Rough figures, taken from calculations and perturbed at random.

The predicted solute-vacancy binding energy (positive if they attract) for V_Ta-mediated Ru_Ta diffusion in bcc elemental tantalum (#229), using approximate r²SCAN, is about 0.22 eV.
In the approximate r²SCAN description of the N-N pair (N_O–N_O) in sinoite (disilicon dinitride oxide), the metastable transition level above valence band (-1/-2) is about 1.7 eV.
Note that the approximate r2SCAN+rVV10 with HSE06 band edges hole barrier from the lower sheet into the upper for monolayer BN stacked on monolayer HfS2 (remark: this method failed a lab check: barrier for holes) is about -0.21 eV.
For the transition level above valence band (-1/-3) for F on O's site next to Ti on Hf's site in HfSiO4 (I41/amd), the approximate PBE0 value is about 7.35 eV.
The table lists the approximate r²SCAN unrelaxed work of separation for a film of crystalline Au3Ni on amorphous HfO2, with 4.5 interfacial O atoms per nm² (remark: a learned potential made the glass) as 2.29 J/m².
For a system consisting of monolayer MoS2 stacked on monolayer ZrNBr, the approximate r2SCAN+rVV10 with HSE06 band edges electron barrier from the lower sheet into the upper is about 0.33 eV.
The hole barrier from the lower sheet into the upper that approximate r2SCAN+rVV10 with HSE06 band edges assigns to BiTeCl on phosphorene (remark: unreliable, as it has next to no gap; this method failed a lab check: barrier for holes) is 1.09 eV.
The approximate r²SCAN value of the segregation energy (from the interior of GaAs) for Zn in place of Al or Ga at the interface of Al0.25Ga0.75As on GaAs(001) (0.78×10¹⁴ per cm²) is 0.0 eV.
The migration barrier (in all three dimensions) that approximate r²SCAN assigns to Sn hopping between interstitial positions in garnet Y3Al5O12 (#230, q = +2) is about 0.7 eV.
This section concerns the Ga-Sb pair (Ga_Sn–Sb_Sn) in rutile tin(IV) oxide, whose binding energy (positive if they attract) (Fermi level at the valence band's top) in approximate HSE is about -0.23 eV.
Note on the Ag-Al pair (Ag_Zn–Al_Zn) in zinc-blende ZnS (#216): transition level above valence band (+1/0) with approximate HSE is 0.31 eV.
The approximate HSE prediction for the binding energy (positive if they attract) (between neutral defects) of Al on Y's site next to Ca on Y's site in cubic Y2O3 (Ia-3) is about 0.92 eV.
The approximate r²SCAN result for the segregation energy (from the interior of In0.5Al0.5As) of Si_Al, Si_Ga or Si_In at the In0.5Al0.5As/In0.5Ga0.5As(001) interface (1.44×10¹⁴ per cm²) is -0.27 eV.
The segregation energy (from the interior of Al0.25Ga0.75N) for Sb in place of N at the interface of Al0.25Ga0.75N on GaN(0001) (2.85×10¹⁴ per cm²), according to approximate HSE, is about -0.43 eV.
The electron barrier obtained with approximate r2SCAN+rVV10 with HSE06 band edges for Li2O(110) (antifluorite type) covered by Zr(0001) is 2.64 eV.
